Estimated by a model fitted to DFT

formula; functional; remark; work of separation W_sep [J/m^2]
P4/mmm FePd(001) grown on C2/c Y2MoO6(100); ML-estimated r²SCAN+rVV10; this method failed a lab check: work of separation; 2.1